ML-estimated Debye temperature Θ_D [Li2CaPt] = 244 K
ML-estimated lattice constant a [Mn₀.₇₆Fe₀.₂₄Ge₀.₆ (P6₃/mcm)] = 7.6 Å
ML-estimated electron affinity EA [ordered Zn₀.₅Cd₀.₅Hf₂O₂N₂] = 2.5 eV
ML-estimated band gap [NbSr₂ClO₆ (Fm-3m)] = 4.75 eV
ML-estimated band gap [Ba2YAlSe5] = 2.44 eV
ML-estimated high-frequency relative permittivity [NaS₂Ga] = 4.43
ML-estimated highest phonon frequency [Cs₂RbSi₁₇] = 507 wavenumbers
ML-estimated band gap [Ga3Br8] = 4.08 eV
ML-estimated volume per atom [HC₆Cl₀.₀₂I₄.₉₈O] = 22.9 Å³
ML-estimated Debye temperature Θ_D [K₃As₄] = 261 K
ML-estimated CTE [barium digermanate] = 18.9 ×10⁻⁶ K⁻¹
ML-estimated Debye temperature Θ_D [V₆Ba₈O₁₉] = 380 K
ML-estimated heat of formation [SI₄] = 0.09 eV/atom
ML-estimated heat of formation [TiNa₄Te₂O₁₀] = -1.99 eV/atom
ML-estimated band gap [InGeTe] = 0.63 eV
ML-estimated smallest direct gap [ClIZn] = 5.08 electron volts